Ba₀.₅Pb₀.₅Hf₀.₅Ti₀.₅O₃/Sr₀.₅Ba₀.₅HfO₃ heterostructure, coherently strained to (001)-oriented LaInO₃ by an ML model of a dielectric-dependent hybrid + SOC (remark: this method failed a lab check) => electron barrier from the first layer into the second 1.54 eV
Sr₂AsAl(0 0 1) surface (space group Amm2, No. 38) by ML-r²SCAN => adsorption energy of OOH by r2SCAN 1.22 eV
RbK2BO3 (space group Pmmn), Be on B's site by ML-HSE (remark: further charges may be stable) => transition level above valence band (0/-1) 1.50 eV
AgPrO₂ (space group R-3m, No. 166) by ML-r2SCAN, quasi-harmonic to first order => mean linear thermal expansion at 300 K by r2SCAN 2.8 10⁻⁶/K
Ni2B on InAlP2(001) by ML-r2SCAN with HSE06 band edges (remark: this method failed a lab check) => electron barrier 1.16 eV
Ra2AgF8 (space group Immm), at 300 K by ML-r²SCAN => isotopically pure lattice thermal conductivity 1.21 W/(m K)
TlGaBi₂(1 0 1) surface (space group I-42d, No. 122) by ML-GGA-PBEsol => work function 4.01 eV
NaRbSb₂Se₄(1 1 0) surface (space group Imma, No. 74) by ML-r2SCAN+rVV10 => ionization energy 4.29 eV
La₄MgNi₂ (space group Cc, No. 9) by ML-r²SCAN => estimated band gap 0.00 eV
LiLa₄GaO₈(1 3 1) surface (space group Cmmm, No. 65) by ML-r²SCAN => ionization energy 5.64 eV
melt-quenched amorphous Te-Ta-O (cation ratio Te:Ta = 89:11) by ML-r²SCAN (remark: a learned potential made the glass) => formation energy -1.59 eV/atom
LiZn3AlS5 (space group C2) by ML-r2SCAN+rVV10 => shear modulus 30.8 GPa
CaRuSiSe₅ (space group P2₁, No. 4), V_Ca, optimal growth conditions for forming the defect by ML-r2SCAN with HSE06 band edges (remark: further charges may be stable) => formation energy with Fermi level in mid gap 0.68 eV
monoclinic double perovskite barium neodymium niobate (space group C2/m, No. 12) by ML-r²SCAN (remark: without LO-TO splitting) => highest zone-center phonon frequency 789 cm-1
calcium chloride fluoride (CaClF) (space group P4/nmm, No. 129), Hᵢ by an ML model of the study of a defect (r2SCAN+rVV10, against HSE06's band edges) (remark: further charges may be stable) => defect's formation energy in mid-gap, under the growth that favours it 2.66 eV
Pmc21 AlInN2(010) [wurtzite (10-10)] on I-42d CuGaS2(110) by ML-r2SCAN+rVV10 (remark: this method failed a lab check) => work of separation 1.30 J/m²
Mg3AlN3 (space group P4/mmm), neutral Mg vacancy, Mg-rich by ML-r²SCAN => formation energy 2.92 eV
As2CaPtO6 (space group Imma), Pt on Ca's site, in the growth that favours it most by ML-r2SCAN with HSE06 band edges (remark: further charges may be stable) => formation energy with Fermi level in mid gap 1.47 eV
melt-quenched amorphous lanthanum silicon tantalum oxide (La₀.₃₉Si₀.₃₃Ta₀.₂₈O₁.₉₄₅) by an ML model of a learned potential => density 5.60 g/cm³
In₇IrCoO₈ (space group C2/c, No. 15) by ML-r2SCAN+U and HSE06 => electronic permittivity 6.01
Ga₀.₀₆₂₅In₀.₉₃₇₅P/Ga₀.₁₈₇₅Al₀.₈₁₂₅Sb heterostructure, coherently strained to (001)-oriented InP by ML-HSE06 + SOC (remark: this method failed a lab check) => hole barrier from the first layer into the second -0.96 eV
Li6Co25S27 (space group P-1) by ML-HSE => estimated band gap 0.42 eV
Sr₈Sc₄Ga₄O₁₉ (space group Cm, No. 8) by ML-r²SCAN => electronic permittivity by r2SCAN 3.96
ZnPSe₂S (space group C2/m, No. 12) by ML-r2SCAN+rVV10 => mean electron effective mass 0.257 m_e